Machine-learning estimates for possibly hypothetical materials (not calculations):

Calculations on Si22.4Al9.7La6.6O45.4N15.9 glass with an ML model of a learned potential yield a density of 3.46 g/cm3. Calculations on germanium-arsenic-antimony-selenium glass (13 at.% Ge, 26 at.% As, 20 at.% Sb and 41 at.% Se) with an ML model of a learned potential yield a density of 4.82 g/cm3. Calculations on gallium-germanium-selenium glass (12 at.% Ga, 6 at.% Ge and 82 at.% Se) with an ML model of a learned potential yield a density of 4.22 g/cm3. With an ML model of a learned potential, we obtain for Si32.6Ti2.5O54.5N10.4 glass a density of 2.40 g/cm3. With an ML model of a learned potential, we obtain for germanium-tellurium-selenium glass (56 at.% Ge, 34 at.% Te and 10 at.% Se) a density of 5.17 g/cm3. With an ML model of a learned potential, we obtain for amorphous Al72Sr15Si13 oxide a density of 3.08 g/cm3. With an ML model of a learned potential, we obtain for amorphous Si85Al15 oxynitride with 40% N a density of 2.68 g/cm3. With an ML model of a learned potential, we obtain for germanium-antimony-selenium-sulfur glass (30 at.% Ge, 18 at.% Sb, 5 at.% Se and 47 at.% S) a density of 3.85 g/cm3.